To the reader: each result here is what a machine-learned model estimates the named functional would give, not a calculation or measurement. Some random noise has been added.

[ML-HSE06] The interstitial-to-cluster binding energy for the Al_i defect bound to a vacancy with four S on neighbouring lattice sites in Ge (Fd-3m) (remark: all defects neutral) is 2.6 eV.
Within the ML-HSE06 approximation, the binding energy (energy released when two neutral defects form a neutral pair) for H occupying one O site and the H_i defect on neighbouring sites in CeO2 (Fm-3m) takes the value 1.59 eV.
The ML-HSE06 number for the defect binding energy (pair and separate parts all uncharged, positive means bound) of the Zr-on-Si substitution immediately neighbouring one Cd atom in place of a host Si atom in silicon is about 0.9 eV.
Based on ML-HSE06, the pairing energy (isolated neutral defects minus neutral pair, positive if bound) for one Br atom in place of a host As atom in the first coordination shell of the F_As substitutional defect in In0.5Ga0.5As, with In and Ga in alternate (001) planes (the real alloy is mostly random) is estimated at 1.0 eV.
The ML-r2SCAN+rVV10 prediction for the relaxed work of adhesion of the Ru(0001)/baddeleyite-type ZrO2(-111) stack with 2.3 atoms/nm² of Zr between the layers (remark: this method failed a lab check: a work of adhesion's change between two substrates) is about 1.69 J/m².
As for the Al_i defect at the SiGe(001) face beneath a layer of amorphous SrO (remark: an idealized interface; a learned potential made the glass), the bulk-to-interface transfer energy (dopant energy at the best interface site minus that in the semiconductor) with ML-r2SCAN comes out at -3.5 eV.
If ML-HSE06 is used for a pair of adjacent defects in 4H-SiC comprising P on the C sublattice and the P_Si substitutional defect, the resulting binding energy (cost of moving the two defects far apart, all species neutral) is 2.1 eV.
Density functional theory with ML-HSE06 puts the binding energy (separated minus paired, all defects neutral) for one Zn atom in an interstitial position as a nearest neighbour of Ag at a site normally held by Ga in wurtzite GaN at about 4.6 eV.
For a system consisting of the Ga(010)/molybdenum disilicide-type WSi2(001) interface with H at 10.8 atoms per nm² (remark: not checked against measurements), the ML-r2SCAN relaxed separation work is about 1.16 J/m².
The value we adopt for the ML-HSE06 binding energy (energy released when two neutral defects form a neutral pair) of SiGe, ordered as zinc blende (the real alloy is random) with Ga occupying one Ge site sitting right next to Sc at an interstitial site is about 1.8 eV.
The entry for the Ni_i defect at the interface of Si(110) with an overlayer of Ca (fcc) (remark: an idealized interface) records the ML-r2SCAN minimum segregation energy (interface minus semiconductor interior, at the most favourable site) as -1.5 eV.
Note on rutile TiO2 containing Nb substituting for Ti and a single Ti interstitial as nearest neighbours: pair binding energy (energy of the isolated neutral defects minus that of the neutral pair) with ML-HSE06 is about -0.3 eV.
For the film-substrate work of separation (including relaxation, with the impurity remaining on the surface where it is more stable) for a layer of Ir(111) on a substrate of fluorite-type SrF2(110) with an amount of B equivalent to 1/2 ML sandwiched between them (remark: not checked against measurements), the ML-r2SCAN value is 1.2 J/m².
